# Values estimated by a neural network for possibly hypothetical materials (not simulated directly)

[ML-r2SCAN on a learned potential's paths] Hf2SiO6 [P2/c], migration of the Hf vacancy, ion charge: 2, path: the easiest: migration energy ΔE_m = 3.09 eV